Surrogate-model predictions

Crystal  Functional  Work of separation [J m-2]
rhombohedral BiAlO3(11-20)/cubic SrO(100) interface  estimated r2SCAN+rVV10  1.23